Values estimated by a neural network

With ML-DFT (r2SCAN), we obtain for amorphous Si39B25Mo24Al12 oxide (remark: a learned potential made the glass) an εs of 5.3.